Estimates for ideal, clean interfaces

estimated r2SCAN+rVV10 gives P63/mmc MoTe2(0001) on Pbam PbZrO3(011) a work of separation of 0.31 J/m^2.
estimated r2SCAN+rVV10 gives a ScPt₃(100) (Pm-3m)/trimolybdenum silicide (100) (Pm-3n) junction a work of separation of 4.36 J/m^2.